Surrogate-model predictions

We ran ML-predicted r2SCAN on C_O–V_O pair in charge state +2 in HfO2 (polar orthorhombic) and found that its migration barrier is 1.38 eV.